ML-DFT-PBEsol predicts that Bi17CrIr3O6 (P3m1) has a states at Fermi level of 0.23 per eV per atom.